compound & theory & areal energy density of the interface [J/m^2] \\
\hline
RhBi/4H-SiC(000-1) metal-semiconductor junction & ML-DFT-r2SCAN & 0.77 \\
AuGa/InAlAs2(110) metal-semiconductor junction & ML-DFT-r2SCAN & 0.59 \\
VN/ZnO(000-1) metal-semiconductor junction & ML-DFT-r2SCAN & -1.00 \\
TiSi on Ga2AsP(001) & ML-DFT-r2SCAN & 0.77 \\
Mo3S4/InAlP2(001) metal-semiconductor junction & ML-DFT-r2SCAN & 0.61 \\
VPt/AlAs(001) metal-semiconductor junction & ML-DFT-r2SCAN & 0.81 \\
CaAg/ZnO(10-10) metal-semiconductor junction & ML-DFT-r2SCAN & -2.51 \\
IrSi/CdS(10-10) metal-semiconductor junction & ML-DFT-r2SCAN & 1.55 \\
Sc5Si3/Si(001) metal-semiconductor junction, with Y segregation & ML-DFT-r2SCAN & 0.51 \\
Dy/β-Ga2O3(100) metal-semiconductor junction & ML-DFT-r2SCAN & -6.87 \\
Cr3Ge/β-Ga2O3(-201) metal-semiconductor junction & ML-DFT-r2SCAN & 1.75 \\
CaAl2/ZnSe(001) metal-semiconductor junction & ML-DFT-r2SCAN & -0.99 \\